Values estimated by a neural network for materials that may not exist:

[ML-r2SCAN+U] In1 O3 V1 (Pcca): volume per atom = 12.4 Å³ per atom
[ML-r2SCAN+rVV10] CeTa2I9 (P21/m): volume per atom = 37.3 Å³ per atom
[ML-r2SCAN+rVV10] Eu3 Sn2 (P4/mbm): volume per atom = 32.5 Å³ per atom
[ML-r2SCAN+rVV10] Cs2 K2 Li1 Pa3 S8 (R-3m): volume per atom = 28.1 Å³ per atom
[ML-r2SCAN] Ca1 N3 Y1 Zr1 (P21/m): volume per atom = 14.3 Å³ per atom
[ML-r2SCAN+rVV10] Be1 H6 N5 Ni8 (Pca21): volume per atom = 8.32 Å³ per atom
[ML-r2SCAN+U] ClTaNiF6 (P-1): volume per atom = 15.3 Å³ per atom
[ML-r2SCAN] Zr15SiO32 (I-42m): volume per atom = 11.3 Å³ per atom